Surrogate-model predictions

- Hf(0001)–Zr-ended orthorhombic perovskite-type SrZrO3(010) interface: surrogate r2SCAN+rVV10 (remark: this method failed a lab check: a work of adhesion's change between two substrates) work of interfacial separation per unit area 2 J m-2
- Fm-3m Ni(100) on Pnma Sr3SiO(010): surrogate r2SCAN+rVV10 (remark: this method failed a lab check: work of separation) interface separation energy 1.5 J m-2